All values below are estimates from a machine-learned model of what the named method would give, not calculations or measurements. Some random noise has been added.

In this work, the defect-pair binding energy for the nearest-neighbour configuration of Au at a site normally held by Si and the S interstitial in SiGe, ordered as zinc blende (the real alloy is random) (remark: all defects neutral) at the estimated HSE06 level is 1.29 eV.
With the estimated r2SCAN functional, the segregation energy per dopant atom for Si at a site normally held by Ge sitting between the Yb3Ge5 film and the Ge(001) surface (remark: an idealized interface) works out to -0.3 eV.
Using estimated HSE06, we find that the pair binding energy (energy of the isolated neutral defects minus that of the neutral pair) for the 1NN complex of the Ca-on-Si substitution with substitutional Bi on the Si site in Si (Fd-3m) is 2.14 eV.
The estimated r2SCAN segregation energy for an interstitial Fe atom at the interface between RuB2 (relaxed from COD 1510818) and Ge(001) (remark: an idealized interface) is -2.3 eV.
Using estimated r2SCAN+rVV10, we find that the work of separation (relaxed, with the impurity staying on whichever surface gives the lower energy) for a layer of Cr(110) on a substrate of baddeleyite-type HfO2(-111) with Al at an areal density of 9.2 nm^-2 sandwiched between them (remark: this method failed a lab check: a work of adhesion's change between two substrates) is about 1.28 J/m2.
This section concerns the nearest-neighbour pair of vanadium on the Al sublattice and a vacancy on the Al sublattice in Al2O3 (C2/m) (remark: all defects neutral), whose pairwise binding energy in estimated HSE06 is about 6.36 eV.
Checked the estimated HSE06 neutral-pair binding energy (positive when the pair is more stable than its separate neutral parts) for a pair of adjacent defects in hafnon, HfSiO4 comprising an interstitial C atom and C occupying one O site and got 4.2 eV.
At the estimated r2SCAN level, the separation energy per unit area (after relaxation, impurity kept on the side that minimizes the energy) for an overlayer of Al3Sc(111) on C49-type TiSi2(001) with 2/3 ML of Cl at the buried interface (remark: not checked against measurements) is about 0.5 J/m2.
With estimated HSE06, the vacancy-dopant cluster binding energy (amount by which the neutral cluster lies below all its isolated neutral parts) for a cluster of one S and one As substituted next to a vacancy in Si (Fd-3m) is about 4.71 eV.
Checked the estimated r2SCAN+rVV10 work of separation (relaxed, with the impurity staying on whichever surface gives the lower energy) for the Sb(0001)/rock salt-type NaCl(001) interface with Cl at a coverage of 2.00 ML (remark: this method failed a lab check: a work of adhesion's change between two substrates) and got 0.29 J/m².
[estimated r2SCAN+rVV10] The relaxed separation work for the interface between Ti(0001) and TiB(210) (FeB structure) containing 0.44 ML of N (remark: this method has passed no lab check, and failed one on pairs that react) is about 3.8 J/m².
In the case of one Mn atom in an interstitial position directly beside an extra Zn atom between lattice sites in β-Si3N4, the pair binding energy (energy of the isolated neutral defects minus that of the neutral pair) from estimated HSE06 is 1.8 eV.
Estimated HSE06 predicts the neutral binding energy (referenced to the two isolated neutral defects, positive if pairing is favoured) for the nearest-neighbour configuration of a single W atom replacing Si and an extra Mo atom between lattice sites in Si (Fd-3m) to be 1.9 eV.
We report the estimated HSE06 defect-pair binding energy (all species neutral, positive for attraction) for the 1NN complex of a single Nb atom replacing Ge with one Na atom in an interstitial position in SiGe as 0.6 eV.
The predicted stepwise interstitial binding energy for one Ru atom in an interstitial position added to a single Al2V defect in germanium (remark: all defects neutral), using estimated HSE06, is 3.67 eV.
The segregation energy (final minus initial energy as the dopant leaves the semiconductor interior for the best interface site) obtained with estimated r2SCAN for one C atom in place of a host Si atom at the junction of TaC and SiGe(110) (remark: an idealized interface) is -2.6 eV.
Note that the estimated HSE06 pairwise binding energy for one Fe atom adsorbed on the sheet with Fe on the Mo sublattice as its nearest neighbour in monolayer MoSe2 (remark: all defects neutral) is about 2.4 eV.
The estimated HSE06 number for the attachment energy (one extra neutral interstitial joining a neutral cluster, positive if bound) of a dopant-vacancy complex of composition Al2V in germanium with the Cr interstitial attached is about 2.49 eV.
